# Values estimated by a neural network for possibly hypothetical materials (not first-principles results)

According to ML-HSE06, Fr2S2 (#189) has a reflectance below the gap of 0.08. According to ML-r²SCAN, B4N5Sc (#79) has a reflectance below the gap of 0.15. According to ML-r²SCAN, H2SeSCl2 (P2/m) has a reflectance below the gap of 0.12. At the ML-r2SCAN+U and HSE06 level, InVTeO6 (Fddd) shows a reflectance below the gap of 0.13. According to ML-HSE06, Fe2NiO6Si (#61) has a reflectance below the gap of 0.12. At the ML-r²SCAN level, Cd3Hf3O30SrTi10 (#2) shows a reflectance below the gap of 0.15. According to ML-HSE06, Fe2Nd2O3S2 (#139) has a reflectance below the gap of 0.16. At the ML-HSE06 level, BiPS4 (P-43m) shows a reflectance below the gap of 0.19. At the ML-r²SCAN level, NbSF3 (P212121) shows a reflectance below the gap of 0.10. According to ML-HSE06, LiNbO3 (Pm-3m) has a reflectance below the gap of 0.15. According to ML-HSE06, Ca2GeO3 (#164) has a reflectance below the gap of 0.13. According to ML-r2SCAN+U and HSE06, F4InTi (#15) has a reflectance below the gap of 0.08. At the ML-r²SCAN level, BaGeO8P2 (#15) shows a reflectance below the gap of 0.064. At the ML-HSE06 level, NaCuH8C14BrO9 (#2) shows a reflectance below the gap of 0.07. According to ML-HSE06, Br3Nd3O6U (#176) has a reflectance below the gap of 0.13. According to ML-r2SCAN+U and PBEsol+U, Ba8CdNi7F32 (P1) has a reflectance below the gap of 0.056. According to ML-r2SCAN+U and HSE06, C2MnO6Sr (#2) has a reflectance below the gap of 0.061. According to ML-HSE06, TaVGeMoF12 (Pm) has a reflectance below the gap of 0.052. According to ML-HSE06, CrO6TaTe (#163) has a reflectance below the gap of 0.14. At the ML-r2SCAN and HSE06 level, Sr2Cu(BO3)2 (C2/m) shows a reflectance below the gap of 0.08. According to ML-r²SCAN, AlB6NdO18Sr6 (#148) has a reflectance below the gap of 0.07. According to ML-HSE06, O3TaW (#14) has a reflectance below the gap of 0.27. At the ML-r²SCAN level, BiCsO2 (#15) shows a reflectance below the gap of 0.10. According to ML-HSE06, Na6S9SnTa2 (#217) has a reflectance below the gap of 0.13. According to ML-HSE06, ordered Sr0.5Ca0.5Te (#12) has a reflectance below the gap of 0.16. According to ML-HSE06, F5SrV (#160) has a reflectance below the gap of 0.036. At the ML-HSE06 level, CoGeNO (#26) shows a reflectance below the gap of 0.17. According to ML-r²SCAN, Na3VOSe3 (Cmc21) has a reflectance below the gap of 0.13. At the ML-HSE06 level, AsCaNaO4 (#63) shows a reflectance below the gap of 0.059. According to ML-HSE06, RbTlIn2Se4 (P4/nbm) has a reflectance below the gap of 0.19. At the ML-r²SCAN level, Tb2W3O12 (C2/c) shows a reflectance below the gap of 0.11. At the ML-HSE06 level, AgCaO4V (#63) shows a reflectance below the gap of 0.11.